{"compound": "Ti2ReTc", "space_group": "Fm-3m", "method": "ML-r²SCAN", "shear modulus [GPa]": 70}
{"compound": "Cs2CdF4", "space_group": "P-4m2", "method": "ML-r²SCAN", "shear modulus [GPa]": 15}
{"compound": "C15H23NO5", "space_group": "P1", "method": "ML-r²SCAN", "shear modulus [GPa]": 5}
{"compound": "La2Au2Zn", "space_group": "C2/m", "method": "ML-r²SCAN", "shear modulus [GPa]": 14}
{"compound": "MoRhGa", "space_group": "F-43m", "method": "ML-r2SCAN+rVV10", "shear modulus [GPa]": 74}
{"compound": "Cu2AgAu", "space_group": "F-43m", "method": "ML-r²SCAN", "shear modulus [GPa]": 29}
{"compound": "Mn3Nb3Ga3MoO18", "space_group": "I4/mmm", "method": "ML-r2SCAN+U", "shear modulus [GPa]": 78}
{"compound": "CaLu2Mg2Ti3O12", "space_group": "I41/acd", "method": "ML-r²SCAN", "shear modulus [GPa]": 73}
{"compound": "C16H22O2", "space_group": "P-1", "method": "ML-r2SCAN+rVV10", "shear modulus [GPa]": 6}
{"compound": "Ca2Ir2GaSn3", "space_group": "R3m", "method": "ML-r²SCAN", "shear modulus [GPa]": 36}
{"compound": "Ba2Sr3Y3Ge8", "space_group": "P2/c", "method": "ML-r²SCAN", "shear modulus [GPa]": 32}
{"compound": "BeNbGe7Pt8W7", "space_group": "Pnma", "method": "ML-r²SCAN", "shear modulus [GPa]": 91}